{"compound": "MnMoP₂", "space_group": "P1, triclinic", "method": "ML-HSE06", "estimated E_gap [eV]": 0.00}
{"compound": "YHo₃O₆", "space_group": "Ia3̄, cubic", "method": "ML-HSE06", "remark": "4f levels left out", "estimated E_gap [eV]": 5.45}
{"compound": "Zn₄Sc₂HfBaSi", "space_group": "R3m, rhombohedral", "method": "ML-HSE06", "estimated E_gap [eV]": 0.00}
{"compound": "RbSbAs₂O₈", "space_group": "P3̄, trigonal", "method": "ML-HSE06", "estimated E_gap [eV]": 4.46}
{"compound": "IrAs64", "space_group": "R-3m", "method": "ML-HSE06", "estimated E_gap [eV]": 0.00}
{"compound": "CdLiRbS₂", "space_group": "I4̄m2, tetragonal", "method": "ML-HSE06", "estimated E_gap [eV]": 3.02}
{"compound": "Y₄O₃", "space_group": "R3̄m, rhombohedral", "method": "ML-HSE06", "estimated E_gap [eV]": 0.00}
{"compound": "Tl₂RbF₇", "space_group": "P4̄m2, tetragonal", "method": "ML-HSE06", "estimated E_gap [eV]": 3.79}
{"compound": "K₂RbGe₆Pt₆", "space_group": "Amm2, orthorhombic", "method": "ML-HSE06", "estimated E_gap [eV]": 0.00}
{"compound": "In₂BaF₂Br₂", "space_group": "C2/m, monoclinic", "method": "ML-HSE06", "estimated E_gap [eV]": 3.00}
{"compound": "GdAgAuS4O16", "space_group": "C2/m", "method": "ML-HSE06", "estimated E_gap [eV]": 1.84}
{"compound": "RbAsH", "space_group": "C2/m", "method": "ML-HSE06", "estimated E_gap [eV]": 1.44}
{"compound": "Si₅HN₇", "space_group": "P2₁/c, monoclinic", "method": "ML-HSE06", "estimated E_gap [eV]": 5.97}
{"compound": "UIn₂I₄Br₂", "space_group": "R32, rhombohedral", "method": "ML-HSE06", "estimated E_gap [eV]": 2.22}
{"compound": "Al₇RhO₁₂", "space_group": "Pc, monoclinic", "method": "ML-HSE06", "estimated E_gap [eV]": 4.19}
{"compound": "VNbO₄", "space_group": "I4₁md, tetragonal", "method": "ML-GW (G0W0 from r2SCAN)", "estimated E_gap [eV]": 1.17}
{"compound": "NiFe₂₂InZn₈O₄₄", "space_group": "Pmn2₁, orthorhombic", "method": "ML-HSE06", "estimated E_gap [eV]": 2.18}
{"compound": "Si2H12FN6O3Nb", "space_group": "Cm", "method": "ML-HSE06", "estimated E_gap [eV]": 4.74}
{"compound": "Na6In8CuGeSe17", "space_group": "P-1", "method": "ML-HSE06", "estimated E_gap [eV]": 0.59}
{"compound": "Hf₇Ca₂O₁₆", "space_group": "R3̄, rhombohedral", "method": "ML-G0W0 with spin-orbit coupling", "estimated E_gap [eV]": 6.64}
{"compound": "NiAl2O4", "space_group": "Fd-3m", "method": "ML-HSE06", "estimated E_gap [eV]": 4.67}
{"compound": "Ti2(PO4)2(SeO4)", "space_group": "Cc", "method": "ML-HSE06", "estimated E_gap [eV]": 4.41}
{"compound": "AgSbOS", "space_group": "Pbcm, orthorhombic", "method": "ML-evGW0", "estimated E_gap [eV]": 2.42}
{"compound": "TiGa₂F₈", "space_group": "C2/m, monoclinic", "method": "ML-HSE06", "estimated E_gap [eV]": 3.27}
{"compound": "AgCd2GaSe4", "space_group": "Pm", "method": "ML-HSE06", "estimated E_gap [eV]": 0.36}
{"compound": "CaCdBe2F8", "space_group": "I-4m2", "method": "ML-HSE06", "estimated E_gap [eV]": 8.03}
{"compound": "chalcopyrite AlAgTe₂", "method": "ML-HSE06+D3", "estimated E_gap [eV]": 2.15}
{"compound": "AlCa₂SbSe₆", "space_group": "P2₁/c, monoclinic", "method": "an ML model of an optimally tuned hybrid with spin-orbit coupling", "estimated E_gap [eV]": 1.18}
{"compound": "HgK₂F", "space_group": "Cmcm, orthorhombic", "method": "ML-HSE06", "estimated E_gap [eV]": 0.00}
{"compound": "CsAs₃O₈", "space_group": "C2/c, monoclinic", "method": "ML-HSE06", "estimated E_gap [eV]": 4.50}
{"compound": "SnCeAsO₂", "space_group": "Cmcm, orthorhombic", "method": "ML-HSE06", "estimated E_gap [eV]": 0.00}
{"compound": "Ba2MgF7", "space_group": "P1", "method": "ML-HSE06", "estimated E_gap [eV]": 2.25}